Estimated by a model fitted to DFT

We ran estimated r²SCAN+rVV10 on a film of PtGe(001) on NdHg(110) and found that its work of separation is 2.4 J m⁻².
We ran estimated r²SCAN+rVV10 on a film of RbTmS2(0001) on InP(111)A and found that its work of separation is 0.3 J m⁻².
When a film of Gd2BiO2(001) on Er2O2Se(01-11) is calculated with estimated r²SCAN+rVV10 (remark: this method failed a lab check: work of separation), the work of separation is 1.7 J m⁻².
We ran estimated r²SCAN+rVV10 on a film of CoSi(100) on K2O(110) (remark: this method failed a lab check: work of separation) and found that its work of separation is 1.3 J m⁻².
We ran estimated r²SCAN+rVV10 on P3121 IrGe4(0001) on P63mc InN(0001)A (remark: this method failed a lab check: work of separation) and found that its work of separation is 2.8 J m⁻².
When a film of PtSb(10-11) on BeO(10-10) is calculated with estimated r²SCAN+rVV10 (remark: this method failed a lab check: work of separation), the work of separation is 0.6 J m⁻².
We ran estimated r²SCAN+rVV10 on the interface between Pt3Sn(111) and PtSi(210) (MnP structure) (remark: this method has passed no lab check, and failed one on pairs that react) and found that its work of separation is 2.9 J m⁻².
When a film of MoSi2(001) on BaPd(010) is calculated with estimated r²SCAN+rVV10, the work of separation is 1.6 J m⁻².
We ran estimated r²SCAN+rVV10 on a film of Fe2O3(10-11) on rhombohedral Al2O3(01-12) and found that its work of separation is 2 J m⁻².
We ran estimated r²SCAN+rVV10 on a film of LuPd(100) on SrTl(100) and found that its work of separation is 2.2 J m⁻².
When a film of Pd(110) on Sc2Se3(001) is calculated with estimated r²SCAN+rVV10 (remark: this method failed a lab check: work of separation), the work of separation is 2.1 J m⁻².
When a film of RbLuSe2(0001) on Ta3N5(001) is calculated with estimated r²SCAN+rVV10, the work of separation is 0.4 J m⁻².